Machine-learning estimates, not calculations

Crystal & Space group & Case & Theory & Result \\
\hline
Si & - & substitutional Sn impurity adjacent to vanadium in an interstitial position & ML-estimated HSE06 & binding energy for neutral defects (positive if bound) 0.12 eV \\
alpha-quartz GeO$_2$ & - & K in an interstitial position adjacent to Li in an interstitial position & ML-HSE06 & binding energy for ($\mathrm{K_{i}}$–$\mathrm{Li_{i}}$)$^{2+}$ formed from $\mathrm{K_{i}}^{1+}$ + $\mathrm{Li_{i}}^{1+}$ (positive if bound) -0.51 eV \\
ZnSe & - & Fe on the Zn site adjacent to Cr in an interstitial position & estimated HSE06 & binding energy for ($\mathrm{Fe_{Zn}}$–$\mathrm{Cr_{i}}$)$^{2+}$ formed from $\mathrm{Fe_{Zn}}^{0}$ + $\mathrm{Cr_{i}}^{2+}$ (positive if bound) 0.32 eV \\
alpha-Al$_2$O$_3$ & R-3c, #167 & B on the Al site adjacent to a native Al interstitial & surrogate HSE06 & binding energy for ($\mathrm{B_{Al}}$–$\mathrm{Al_{i}}$)$^{2-}$ formed from $\mathrm{B_{Al}}^{2-}$ + $\mathrm{Al_{i}}^{0}$ (positive if bound) 4.3 eV \\
GaN & - & O on the N site adjacent to Ti on the Ga site & ML-HSE06 & binding energy for neutral defects (positive if bound) 0.24 eV \\
monoclinic HfO$_2$ & P2$_1$/c, #14 & Cu in an interstitial position adjacent to N in an interstitial position & estimated HSE06 & binding energy for ($\mathrm{Cu_{i}}$–$\mathrm{N_{i}}$)$^{5+}$ formed from $\mathrm{Cu_{i}}^{2+}$ + $\mathrm{N_{i}}^{3+}$ (positive if bound) -0.95 eV \\
bixbyite In2O3 & Ia-3 & Al on In's site next to Fe on In's site & estimated HSE06 & binding energy for ($\mathrm{Al_{In}}$–$\mathrm{Fe_{In}}$)$^{2+}$ formed from $\mathrm{Al_{In}}^{1+}$ + $\mathrm{Fe_{In}}^{1+}$ (positive if bound) -0.02 eV \\
CuAu-I ordered InGaAs2 & P-4m2 & vacancy of As next to interstitial Ni, an ordered alloy & ML-HSE06 & binding energy for neutral defects (positive if bound) 0.64 eV \\
4H-SiC & - & Al on the C site adjacent to F in an interstitial position & estimated HSE06 & binding energy for ($\mathrm{Al_{C}}$–$\mathrm{F_{i}}$)$^{2-}$ formed from $\mathrm{Al_{C}}^{1-}$ + $\mathrm{F_{i}}^{1-}$ (positive if bound) 0.05 eV \\
GaAs & - & C on the Ga site adjacent to Mg on the Ga site & ML-estimated HSE06 & binding energy for ($\mathrm{C_{Ga}}$–$\mathrm{Mg_{Ga}}$)$^{0}$ formed from $\mathrm{C_{Ga}}^{1+}$ + $\mathrm{Mg_{Ga}}^{1-}$ (positive if bound) 0.52 eV \\
monoclinic ZrO$_2$ & - & Cl in an interstitial position adjacent to Cu in an interstitial position & ML-estimated HSE06 & binding energy for Fermi energy at the conduction band edge (positive if bound) 0.41 eV \\
MgO & - & Na on the Mg site adjacent to Co in an interstitial position & surrogate HSE06 & binding energy for ($\mathrm{Na_{Mg}}$–$\mathrm{Co_{i}}$)$^{2-}$ formed from $\mathrm{Na_{Mg}}^{1-}$ + $\mathrm{Co_{i}}^{1-}$ (positive if bound) -0.11 eV \\
α-quartz SiO$_2$ & P3$_2$21, #154 & P on the Si site adjacent to H in an interstitial position & surrogate HSE06 & binding energy for neutral defects (positive if bound) 4.17 eV \\
AlN & - & Fe on the Al site adjacent to Ge on the Al site & surrogate HSE06 & binding energy for ($\mathrm{Fe_{Al}}$–$\mathrm{Ge_{Al}}$)$^{0}$ formed from $\mathrm{Fe_{Al}}^{1-}$ + $\mathrm{Ge_{Al}}^{1+}$ (positive if bound) 0.62 eV \\
zinc-blende InP & F-43m & Ge on In's site next to Hf on In's site & ML-predicted HSE06 & binding energy for ($\mathrm{Ge_{In}}$–$\mathrm{Hf_{In}}$)$^{2+}$ formed from $\mathrm{Ge_{In}}^{1+}$ + $\mathrm{Hf_{In}}^{1+}$ (positive if bound) -0.29 eV \\
diamond (C) & - & substitutional Si impurity adjacent to Be in an interstitial position & ML-predicted HSE06 & binding energy for Fermi energy at mid-gap (positive if bound) -0.11 eV \\
Ge & - & Cl in an interstitial position adjacent to Cl in an interstitial position & ML-predicted HSE06 & binding energy for ($\mathrm{Cl_{i}}$–$\mathrm{Cl_{i}}$)$^{2+}$ formed from $\mathrm{Cl_{i}}^{1+}$ + $\mathrm{Cl_{i}}^{1+}$ (positive if bound) 0.51 eV \\
wurtzite BeO & P63mc & Se on O's site next to Ta on Be's site & ML-predicted HSE06 & binding energy for Fermi energy at the conduction band edge (positive if bound) 0.91 eV \\
β-Si$_3$N$_4$ & - & Ti on the Si site adjacent to K in an interstitial position & ML-estimated HSE06 & binding energy for ($\mathrm{Ti_{Si}}$–$\mathrm{K_{i}}$)$^{0}$ formed from $\mathrm{Ti_{Si}}^{1-}$ + $\mathrm{K_{i}}^{1+}$ (positive if bound) 1.01 eV \\
cuprite Cu$_2$O & - & Sn on the Cu site adjacent to a missing Cu atom & estimated HSE06 & binding energy for neutral defects (positive if bound) 2.05 eV \\
InGaZnO4 & P2/m & Nb on Ga's site next to Zr on In's site, an ordered alloy & ML-HSE06 & binding energy for ($\mathrm{Nb_{Ga}}$–$\mathrm{Zr_{In}}$)$^{3+}$ formed from $\mathrm{Nb_{Ga}}^{2+}$ + $\mathrm{Zr_{In}}^{1+}$ (positive if bound) -0.35 eV \\
ceria (CeO$_2$) & - & F on the O site adjacent to F on the O site & ML-HSE06 & binding energy for ($\mathrm{F_{O}}$–$\mathrm{F_{O}}$)$^{2+}$ formed from $\mathrm{F_{O}}^{1+}$ + $\mathrm{F_{O}}^{1+}$ (positive if bound) -0.08 eV \\
zinc-blende SiGe & F-43m & Au on Si's site next to P on Si's site, an ordered alloy & ML-estimated HSE06 & binding energy for ($\mathrm{Au_{Si}}$–$\mathrm{P_{Si}}$)$^{0}$ formed from $\mathrm{Au_{Si}}^{1-}$ + $\mathrm{P_{Si}}^{1+}$ (positive if bound) 0.44 eV \\
cubic Sc$_2$O$_3$ & Ia-3, #206 & Cu on the Sc site adjacent to Zr on the Sc site & ML-HSE06 & binding energy for ($\mathrm{Cu_{Sc}}$–$\mathrm{Zr_{Sc}}$)$^{2+}$ formed from $\mathrm{Cu_{Sc}}^{1+}$ + $\mathrm{Zr_{Sc}}^{1+}$ (positive if bound) -0.04 eV \\